Rough figures, taken from calculations and perturbed at random.

We consider Ti on Ga's site next to interstitial H in β-Ga2O3 (C2/m), for which the approximate DFT (r2SCAN) pair binding energy for (Ti$_\text{Ga}$-H$_\text{i}$)$^{+2}$ formed from Ti$_\text{Ga}^{+1}$ + H$_\text{i}^{+1}$ (> 0 is attractive) is about -0.96 eV.
The approximate hybrid DFT (HSE06) result for the pair binding energy for (F$_\text{Te}$-v$_\text{Cd}$)$^{-1}$ formed from F$_\text{Te}^{+1}$ + v$_\text{Cd}^{-2}$ (> 0 is attractive) of F on Te's site next to a vacancy of Cd in zinc-blende CdTe (F-43m) is about 1.2 eV.
For an oxygen–yttrium divacancy in cubic yttrium oxide (Ia$\bar{3}$, #206), the pair binding energy for (v$_\text{O}$-v$_\text{Y}$)$^{-2}$ formed from v$_\text{O}^{+1}$ + v$_\text{Y}^{-3}$ (> 0 is attractive) at the approximate DFT (r2SCAN) level of theory is about 1.68 eV.
If approximate DFT (r2SCAN) is used for Mo at the W position adjacent to a W vacancy defect in 2H-tungsten diselenide (P6$_3$/mmc, #194), the resulting pair binding energy for (Mo$_\text{W}$-v$_\text{W}$)$^{-3}$ formed from Mo$_\text{W}^{0}$ + v$_\text{W}^{-3}$ (> 0 is attractive) is about 0.16 eV.
Method: approximate PBE0; property: pair binding energy for (C$_\text{Si}$-Hf$_\text{Si}$)$^{-1}$ formed from C$_\text{Si}^{-1}$ + Hf$_\text{Si}^{0}$ (> 0 is attractive); structure: C on Si's site next to Hf on Si's site in beta-Si3N4 (P63/m); value: about 1.74 eV.
According to approximate DFT (r2SCAN), the pair binding energy for (Ge$_\text{Si}$-N$_\text{i}$)$^{+1}$ formed from Ge$_\text{Si}^{0}$ + N$_\text{i}^{+1}$ (> 0 is attractive) for substitutional Ge adjacent to an interstitial N atom in diamond cubic silicon (Fd$\bar{3}$m, #227) equals about 0.1 eV.
For a system consisting of B at the C position adjacent to an interstitial O atom in 4H-silicon carbide, the approximate hybrid DFT (HSE06) pair binding energy for (B$_\text{C}$-O$_\text{i}$)$^{+1}$ formed from B$_\text{C}^{0}$ + O$_\text{i}^{+1}$ (> 0 is attractive) is 3.24 eV.
Within approximate hybrid DFT (HSE06), the pair binding energy for (Li$_\text{Ga}$-Sn$_\text{Ga}$)$^{0}$ formed from Li$_\text{Ga}^{-1}$ + Sn$_\text{Ga}^{+1}$ (> 0 is attractive) for Li at the Ga position adjacent to Sn at the Ga position in monoclinic gallium oxide comes to 0.4 eV.
In the case of Al at the Sc position adjacent to N at the O position in C-type scandium oxide, the pair binding energy for (Al$_\text{Sc}$-N$_\text{O}$)$^{+4}$ formed from Al$_\text{Sc}^{0}$ + N$_\text{O}^{+4}$ (> 0 is attractive) from approximate PBE0 is about 0.86 eV.
Result for Nb at the Ti position adjacent to a Ti vacancy defect in rutile (titanium dioxide) (remark: sensitive to the host's soft mode), approximate hybrid DFT (HSE06) level, pair binding energy for (Nb$_\text{Ti}$-v$_\text{Ti}$)$^{-3}$ formed from Nb$_\text{Ti}^{+1}$ + v$_\text{Ti}^{-4}$ (> 0 is attractive): 0.30 eV.
The pair binding energy for (Au$_\text{Si}$-C$_\text{i}$)$^{-2}$ formed from Au$_\text{Si}^{-1}$ + C$_\text{i}^{-1}$ (> 0 is attractive) for substitutional Au adjacent to an interstitial C atom in c-silicon (remark: Au_Si–C_i can rearrange into a lower defect), according to approximate hybrid DFT (HSE06), is about 1.71 eV.
When Si at the In position adjacent to an interstitial F atom in cubic indium oxide (remark: Si_In–F_i(0) is lower with its parts further apart; Si_In–F_i can rearrange into a lower defect; F_i can rearrange into a lower defect) is treated with approximate DFT (r2SCAN), the pair binding energy for (Si$_\text{In}$-F$_\text{i}$)$^{0}$ formed from Si$_\text{In}^{+1}$ + F$_\text{i}^{-1}$ (> 0 is attractive) is 0.4 eV.
